Estimates for ideal, clean interfaces

Within surrogate r2SCAN+rVV10, trigonal TiSe$_{2}$(0001) on top of hexagonal WS$_{2}$(0001) (remark: this method failed a lab check: work of separation) is found to have a work of separation per unit area of 0.3 J/m^2.
orthorhombic Ru$_{5}$Si$_{3}$(010) on top of hexagonal Hf$_{5}$Si$_{3}$(10$\bar{1}$0) was studied in surrogate r2SCAN+rVV10, where its work of separation per unit area equals 4.95 J/m^2.
trigonal SiO$_{2}$(01$\bar{1}$1) on top of tetragonal SnO$_{2}$(101) was studied in surrogate r2SCAN+rVV10, where its work of separation per unit area equals 1.71 J/m^2.
Within surrogate r2SCAN+rVV10, α-V$_{2}$C(110) on top of fcc Au(110) is found to have a work of separation per unit area of 4.76 J/m^2.
Within surrogate r2SCAN+rVV10, cubic DyH$_{2}$(111) on top of orthorhombic TiGe$_{2}$(010) is found to have a work of separation per unit area of 1.65 J/m^2.
cubic InP(110) on top of perovskite PrScO$_{3}$(001) was studied in surrogate r2SCAN+rVV10, where its work of separation per unit area equals 1.25 J/m^2.
Within surrogate r2SCAN+rVV10, cubic NaCl(100) on top of hexagonal BaAgP(10$\bar{1}$0) is found to have a work of separation per unit area of 0.3 J/m^2.
tetragonal InGaSb$_{2}$(100) [zincblende (110)] on top of cubic Ag$_{2}$O(100) was studied in surrogate r2SCAN+rVV10, where its work of separation per unit area equals 1.53 J/m^2.
fcc Al(100) on top of γ′-Cu$_{3}$Al(001) was studied in surrogate r2SCAN+rVV10, where its work of separation per unit area equals 2.65 J/m^2.
R-3m B13C2(01-12) on P63mc AlN(11-20) was studied in surrogate r2SCAN+rVV10 (remark: this method failed a lab check: work of separation), where its work of separation per unit area equals 3.26 J/m^2.
orthorhombic Ca$_{3}$SiO(110) on top of orthorhombic Pb$_{3}$O$_{4}$(110) was studied in surrogate r2SCAN+rVV10, where its work of separation per unit area equals 1.63 J/m^2.
Within surrogate r2SCAN+rVV10, tetragonal Ba$_{3}$SiO$_{5}$(110) on top of monoclinic BiO$_{2}$(100) is found to have a work of separation per unit area of 1.51 J/m^2.
hexagonal Sc$_{5}$Ge$_{3}$(0001) on top of cubic CoGa(110) was studied in surrogate r2SCAN+rVV10, where its work of separation per unit area equals 2.52 J/m^2.
L21 Co$_{2}$FeAl(100) on top of orthorhombic Sb$_{2}$S$_{3}$(101) was studied in surrogate r2SCAN+rVV10 (remark: this method failed a lab check: work of separation), where its work of separation per unit area equals 2.72 J/m^2.
CuZn(110) on SrSnO3(001) (orthorhombic perovskite structure) was studied in surrogate r2SCAN+rVV10 (remark: this method failed a lab check: a work of adhesion's change between two substrates), where its interface separation energy equals 1.31 J/m^2.
tetragonal AgGaSe$_{2}$(103) on top of tetragonal LaOF(100) was studied in surrogate r2SCAN+rVV10, where its work of separation per unit area equals 0.58 J/m^2.
R-3m Y2C(10-14) on Fm-3m K2O(110) was studied in surrogate r2SCAN+rVV10 (remark: this method failed a lab check: work of separation), where its work of separation per unit area equals 1.34 J/m^2.
I4/mmm NbGa3(001) on P-6m2 NbN(10-10) was studied in surrogate r2SCAN+rVV10, where its work of separation per unit area equals 2.04 J/m^2.
Within surrogate r2SCAN+rVV10, fcc Ag(100) on top of orthorhombic Rb$_{2}$Se$_{3}$(010) (remark: this method failed a lab check: work of separation) is found to have a work of separation per unit area of 0.52 J/m^2.
Within surrogate r2SCAN+rVV10, MAX-phase Zr$_{2}$InN(0001) on top of antiperovskite Ti$_{3}$AlN(111) is found to have a work of separation per unit area of 4.37 J/m^2.
Within surrogate r2SCAN+rVV10, I4/mmm NbPd3(101) on Pnma Ru2Si(100) is found to have a work of separation per unit area of 5.98 J/m^2.
tetragonal PbTiO$_{3}$(100) on top of cubic Rb$_{2}$S(110) was studied in surrogate r2SCAN+rVV10, where its work of separation per unit area equals 0.97 J/m^2.
α-NdB$_{3}$O$_{6}$(10$\bar{1}$) on top of tetragonal LaOF(001) was studied in surrogate r2SCAN+rVV10, where its work of separation per unit area equals 1.12 J/m^2.
hexagonal AuSn(10$\bar{1}$0) on top of hexagonal ZrB$_{2}$(10$\bar{1}$1) was studied in surrogate r2SCAN+rVV10, where its work of separation per unit area equals 1.91 J/m^2.